Surrogate-model predictions

[ML-estimated r2SCAN+rVV10] NdCd(110) covered by Al(100): work of separation per unit area = 1.9 J/m^2
[ML-estimated r2SCAN+rVV10] La(001) on ZrO2(110) (polar orthorhombic hafnia structure) (remark: this method failed a lab check: a work of adhesion's change between two substrates): interface separation energy = 1.8 J/m^2
[ML-estimated r2SCAN+rVV10] interface between Y(0001) and MoSi2(001) (remark: this method has passed no lab check, and failed one on pairs that react): interface separation energy = 3.8 J/m^2
[ML-estimated r2SCAN+rVV10] Fm-3m LaTe(100) on Fm-3m Rb2TeCl6(100) (remark: this method failed a lab check: work of separation): work of separation per unit area = 0.4 J/m^2
[ML-estimated r2SCAN+rVV10] NbPd3(112) covered by Cr2AlC(0001): work of separation per unit area = 5 J/m^2
[ML-estimated r2SCAN+rVV10] SrY2O4(001) covered by NbGe2(10-10) (remark: this method failed a lab check: work of separation): work of separation per unit area = 1.5 J/m^2
[ML-estimated r2SCAN+rVV10] Ca2SnO4(010) covered by Ag2SiS3(10-1): work of separation per unit area = 0.8 J/m^2
[ML-estimated r2SCAN+rVV10] ZrTe5(010) covered by Al(100): work of separation per unit area = 0.4 J/m^2
[ML-estimated r2SCAN+rVV10] CaHI(001) covered by TiO(20-1) (remark: this method failed a lab check: work of separation): work of separation per unit area = 0.5 J/m^2
[ML-estimated r2SCAN+rVV10] MgCu2(100) covered by Pd(100): work of separation per unit area = 3.6 J/m^2
[ML-estimated r2SCAN+rVV10] Pm-3m ErMg(110) on Cmcm V2B3(010): work of separation per unit area = 3.2 J/m^2
[ML-estimated r2SCAN+rVV10] MgWO4(010) covered by Pt(110) (remark: this method failed a lab check: work of separation): work of separation per unit area = 1 J/m^2
[ML-estimated r2SCAN+rVV10] AcOCl(001) covered by SrSn2As2(0001) (remark: this method failed a lab check: work of separation): work of separation per unit area = 0.3 J/m^2
[ML-estimated r2SCAN+rVV10] Pnma Ru4Si3(010) on Pnna SnWO4(010) (remark: this method failed a lab check: work of separation): work of separation per unit area = 1 J/m^2
[ML-estimated r2SCAN+rVV10] BaSe3(100) covered by Ti2N(110) (remark: this method failed a lab check: work of separation): work of separation per unit area = 4.4 J/m^2
[ML-estimated r2SCAN+rVV10] P4/mmm MnIr(101) on Pm-3m TiIr3(111): work of separation per unit area = 5.5 J/m^2